Estimated by a model fitted to DFT

## monoclinic HfO2, Ba_Hf–O_i center
ML-estimated HSE06 results
remark: shallow levels aren't counted
E(+/0) - E_VBM: 0.84 eV

## alpha-Al2O3 [R-3c], Nb on Al's site next to a vacancy of O
ML-HSE06 results
remark: shallow levels aren't counted
E(−/2−) - E_VBM: 7.05 eV

## wurtzite GaN [P63mc], Nb on Ga's site next to interstitial Li
ML-estimated HSE06 results
remark: shallow levels aren't counted
E(3+/2+) - E_VBM: 1.61 eV

## monoclinic ZrO2, P_O–V_Zr center
surrogate HSE06 results
remark: shallow levels aren't counted
E(5+/3+) - E_VBM: 1.54 eV

## ordered Hf0.5Zr0.5O2 [Pc], Fe_Hf–Mg_Zr center, compositionally ordered alloy
ML-HSE06 results
remark: shallow levels aren't counted
E(2+/+) - E_VBM: 0.5 eV

## α-quartz SiO2 [P3221], interstitial Li next to interstitial N
ML-HSE06 results
remark: shallow levels aren't counted
E(2+/+) - E_VBM: 1.07 eV

## 4H-SiC [P63mc], Co on C's site next to Si on C's site
ML-HSE06 results
remark: shallow levels aren't counted
E(3+/2+) - E_VBM: 0.34 eV